ML-r²SCAN predicts that Li2Pt3P (space group R-3m) has a plasma energy ħω_p of 4.50 eV. ML-r²SCAN predicts that Y6CoBi2 (space group P-62m) has a plasma energy ħω_p of 1.76 eV. ML-r²SCAN predicts that Sr3Ni7Sn2 (space group R-3m) has a plasma energy ħω_p of 2.82 eV. ML-r²SCAN gives Ba3Sc4Au2 (space group Pn-3m) a plasma energy ħω_p of 1.69 eV. ML-r²SCAN predicts that Ho3Tm2Mg5In10 (space group P1) has a plasma energy ħω_p of 3.89 eV. ML-r²SCAN predicts that Sc7In6Co4Ni8 (space group R3m) has a plasma energy ħω_p of 1.94 eV. ML-r²SCAN gives Hg4C2F (space group R-3m) a plasma energy ħω_p of 4.46 eV. ML-r²SCAN gives CoNi2PtN (space group C2/c) a plasma energy ħω_p of 3.27 eV. ML-r²SCAN predicts that La3Al3Ga3Cu3Ag2 (space group P21/m) has a plasma energy ħω_p of 3.46 eV. ML-r²SCAN, from the Fermi surface gives Sr4SbAsN (space group Cmcm) a mean plasma energy ħω_p of 1.97 eV. ML-r²SCAN predicts that NiPd8Ag2 (space group C2/m) has a plasma energy ħω_p of 4.28 eV. ML-r²SCAN predicts that CuNiSi (space group P-6m2) has a plasma energy ħω_p of 6.58 eV. ML-r²SCAN predicts that ScMgPd2Al2 (space group P-3m1) has a plasma energy ħω_p of 5.66 eV. ML-r²SCAN gives TiV6Sb4 (space group I4mm) a plasma energy ħω_p of 1.92 eV. ML-r²SCAN gives DyCo2Si2 (space group I4/mmm) a plasma energy ħω_p of 4.03 eV. ML-r²SCAN gives LaIn15NiGe18Pt16 (space group Immm) a plasma energy ħω_p of 3.48 eV.